Calculated results with some random noise added

{"compound": "diamond cubic Si", "space_group": "Fd-3m", "system": "Cu interstitial beside C at a Si site", "method": "approximate HSE06", "pair binding energy for a Fermi level at mid-gap [eV]": 0.22}
{"compound": "polar orthorhombic HfO2", "system": "first-neighbour pair formed by the F-on-O substitution and interstitial O", "method": "approximate HSE06", "remark": "the host may rearrange around F_O–O_i(+2)", "binding energy (positive if they attract) (F_O(+1) + O_i(+1) → F_O–O_i(+2)) [eV]": -0.07}
{"compound": "wurtzite GaN", "system": "As on N's site next to In on Ga's site", "method": "approximate HSE06", "binding energy of the complex formed via As_N(+1) + In_Ga(0) → As_N–In_Ga(+1) [eV]": -0.2}
{"compound": "β-Ga2O3", "system": "single Ga interstitial with Mg substituting for Ga as its nearest neighbour", "method": "approximate HSE06", "binding energy (positive if they attract) (between neutral defects) [eV]": 3.86}
{"compound": "α-Al2O3", "system": "Mg_Al-N_O complex", "method": "approximate HSE06", "+1/0 charge-state transition energy above the VBM [eV]": 1.39}
{"compound": "4H-SiC", "system": "Ge_Si substitution paired with a C_i interstitial", "method": "approximate HSE06", "thermodynamic charge transition level (+1/0) from the valence band [eV]": 1.69}